Surrogate-model predictions

With ML-estimated r2SCAN+rVV10, we obtain for RuAl(110) on PbF2(110) (fluorite structure) (remark: this method failed a lab check: a work of adhesion's change between two substrates) an interfacial cleavage energy of 0.84 J m⁻².
With ML-estimated r2SCAN+rVV10, we obtain for C2/m MgV2O6(001) on Fm-3m K2Te(110) a work of separation (WoS) of 0.39 J m⁻².
With ML-estimated r2SCAN+rVV10, we obtain for P63/mmc ZrNi3(0001) on C2/m Y2Si2O7(010) (remark: this method failed a lab check: work of separation) a work of separation (WoS) of 1.45 J m⁻².
With ML-estimated r2SCAN+rVV10, we obtain for P6_3/mmc Tl(0001)/Cmcm YSi(111) a work of separation (WoS) of 1.15 J m⁻².
Calculations on Fm-3m Yb(100)/C2/m TaTe2(20-1) with ML-estimated r2SCAN+rVV10 yield a work of separation (WoS) of 1.63 J m⁻².
With ML-estimated r2SCAN+rVV10, we obtain for Fm-3m RbH(100)/Fddd SrN6(001) a work of separation (WoS) of 0.39 J m⁻².
Calculations on Pm-3m VIr3(100) on Ibam SiS2(010) with ML-estimated r2SCAN+rVV10 (remark: this method failed a lab check: work of separation) yield a work of separation (WoS) of 2.77 J m⁻².
Calculations on P-62m TaN(10-10) on F-43m LiZnP(110) with ML-estimated r2SCAN+rVV10 (remark: this method failed a lab check: work of separation) yield a work of separation (WoS) of 1.87 J m⁻².
Calculations on Im-3m Na(100)/P2/c ZnWO4(010) with ML-estimated r2SCAN+rVV10 (remark: this method failed a lab check: work of separation) yield a work of separation (WoS) of 0.7 J m⁻².
Calculations on Cmc2_1 MoP2(111)/Cmcm CaAg(001) with ML-estimated r2SCAN+rVV10 yield a work of separation (WoS) of 2.06 J m⁻².
Calculations on Pm-3m NbRh3(111) on Fm-3m Mg2Sn(111) with ML-estimated r2SCAN+rVV10 (remark: this method failed a lab check: work of separation) yield a work of separation (WoS) of 2.53 J m⁻².
Calculations on R-3m RbLuSe2(10-14) on Pcca BiGaO3(001) with ML-estimated r2SCAN+rVV10 yield a work of separation (WoS) of 0.71 J m⁻².
Calculations on P6_3/mmc Co(0001)/P4_2/mnm SnO2(100) with ML-estimated r2SCAN+rVV10 (remark: this method failed a lab check: work of separation) yield a work of separation (WoS) of 2.07 J m⁻².
With ML-estimated r2SCAN+rVV10, we obtain for C2/m Ni3Sn4(100)/P6_3/mmc Co(10-11) a work of separation (WoS) of 3.08 J m⁻².
With ML-estimated r2SCAN+rVV10, we obtain for Al(001) on Y2Si2O7(111) (thortveitite structure) (remark: this method failed a lab check: a work of adhesion's change between two substrates) an interfacial cleavage energy of 0.9 J m⁻².
Calculations on Fm-3m Ni(100)/C2/m TaSb2(20-1) with ML-estimated r2SCAN+rVV10 yield a work of separation (WoS) of 2.9 J m⁻².
With ML-estimated r2SCAN+rVV10, we obtain for I4/m Nb5Te4(100)/Fm-3m SrF2(111) (remark: this method failed a lab check: work of separation) a work of separation (WoS) of 0.16 J m⁻².
Calculations on Fm-3m NaCl(110)/Pna2_1 MgGeN2(010) with ML-estimated r2SCAN+rVV10 yield a work of separation (WoS) of 0.67 J m⁻².
With ML-estimated r2SCAN+rVV10, we obtain for P6_3/mmc Ti(10-11)/P4_2/nmc HfO2(101) (remark: this method failed a lab check: work of separation) a work of separation (WoS) of 2.57 J m⁻².
With ML-estimated r2SCAN+rVV10, we obtain for Pnma SrCaGe(100)/P-3m1 BaMg2Bi2(10-11) a work of separation (WoS) of 0.8 J m⁻².
With ML-estimated r2SCAN+rVV10, we obtain for P21/m Nb2Se3(10-1) on Fm-3m AcH2(111) a work of separation (WoS) of 1.32 J m⁻².
Calculations on P6_3/mcm Ti5Si3(0001)/R-3m CaUO4(01-12) with ML-estimated r2SCAN+rVV10 (remark: this method failed a lab check: work of separation) yield a work of separation (WoS) of 2.65 J m⁻².
Calculations on Pm-3m HfIr3(111) on Ibam SiS2(100) with ML-estimated r2SCAN+rVV10 (remark: this method failed a lab check: work of separation) yield a work of separation (WoS) of 2.29 J m⁻².
With ML-estimated r2SCAN+rVV10, we obtain for I4/mmm TiAl3(112)/Pm-3m TbHg(110) a work of separation (WoS) of 2.39 J m⁻².
With ML-estimated r2SCAN+rVV10, we obtain for Immm V3B4(001)/Pm-3m CsAu(110) (remark: this method failed a lab check: work of separation) a work of separation (WoS) of 1.34 J m⁻².
With ML-estimated r2SCAN+rVV10, we obtain for P6_3/mmc Ru(0001)/I4_1md TaP(001) a work of separation (WoS) of 5.69 J m⁻².
Calculations on P6_3/mmc MnAs(10-10)/Pm-3m ScRh3(111) with ML-estimated r2SCAN+rVV10 yield a work of separation (WoS) of 2.78 J m⁻².
Calculations on Cmcm FeAl6(100)/Fm-3m ZrC(100) with ML-estimated r2SCAN+rVV10 yield a work of separation (WoS) of 2.38 J m⁻².
With ML-estimated r2SCAN+rVV10, we obtain for InTaO4(010) with an AgMg(110) overlayer (remark: this method failed a lab check: a work of adhesion's change between two substrates) an interfacial cleavage energy of 1.77 J m⁻².
With ML-estimated r2SCAN+rVV10, we obtain for I4/mmm In(001)/Fd-3m YRh2(100) a work of separation (WoS) of 2.67 J m⁻².
With ML-estimated r2SCAN+rVV10, we obtain for Pm-3m NiAl(111)/P6_222 NbSi2(10-11) a work of separation (WoS) of 3.84 J m⁻².
With ML-estimated r2SCAN+rVV10, we obtain for P-3m1 MgO2H2(0001) on P63mc GaN(0001)A a work of separation (WoS) of 0.72 J m⁻².